Properties predicted by machine learning for real and hypothetical materials (not simulated directly)

- CaCdV2O6 in Cm: ML-r²SCAN+U separation between the lowest conduction band and the next one of the same spin 0.1 eV
- KLiMoCl6 (potassium lithium molybdenum chloride) in Cc, No. 9: ML-r²SCAN+U+rVV10 separation between the lowest conduction band and the next one of the same spin 0.1 eV
- Ca2TaCoSbO8 in C2/c, No. 15: ML-r²SCAN+U separation between the lowest conduction band and the next one of the same spin 0.1 eV
- Cs3Sr2NiF9 (cesium strontium nickel fluoride) in R-3m, No. 166: ML-r²SCAN+U separation between the lowest conduction band and the next one of the same spin 0.0 eV